## VO(OH)<sub>2</sub> homobilayer
ML-r²SCAN+rVV10 results
remark: this method failed a lab check
interfacial work of separation: 0.93 J/m^2